Surrogate-model predictions

Q: What does surrogate r²SCAN+rVV10 give for C2/m Pt3Si(11-1) on P-3m1 La2O2S(0001) (remark: this method failed a lab check: work of separation)?
A: The work of interfacial separation is 1.28 J m-2.

Q: What does surrogate r²SCAN+rVV10 give for a Pd(111) coating on Nb-terminated Nb2AlC(0001) (remark: this method has passed no lab check, and failed one on pairs that react)?
A: The work of separation (WoS) is 5.46 J m-2.

Task: estimate the surrogate r²SCAN+rVV10 result for the cubic BaMoO3(100)/monoclinic As2Te3(001) interface (remark: this method failed a lab check: work of separation).
Answer: work of interfacial separation 0.91 J m-2

Task: estimate the surrogate r²SCAN+rVV10 result for the hexagonal Hf(0001)/rhombohedral Bi2Te3(0001) interface (remark: this method failed a lab check: work of separation).
Answer: work of interfacial separation 2.22 J m-2